Q: What does ML-r²SCAN give for NiIn3O6 (R-3)?
A: The hole effective mass mh* is 4.3 mₑ.

Q: What does an ML model of a calculation of effective masses (r²SCAN on HSE06's structure, without spin-orbit coupling) give for Ag3PO4 (Pmna)?
A: The average effective mass of holes is 1.89 mₑ.